# Machine-learning estimates for known or invented materials

compound & symmetry & case & functional & remark & result \\
\hline
Ag3CuAl4Te8 & P-4 & at 300 K & ML-r2SCAN+rVV10 & - & monoisotopic lattice thermal conductivity 1.65 W m-1 K-1 \\
La2PtO6 & C2/c & at 300 K & ML-r2SCAN+U & - & monoisotopic lattice thermal conductivity 3.8 W m-1 K-1 \\
La8Cr3MoO24 & Pmn21 & O vacancy, in the growth that favours it most & ML-r2SCAN with HSE06 band edges & further charges may be stable & formation energy (EF = Eg/2) -0.47 eV \\
Bi2MgPd & Pm & - & ML-PBEsol + SOC & - & bulk resistivity at room temperature 35.0 μΩ·cm \\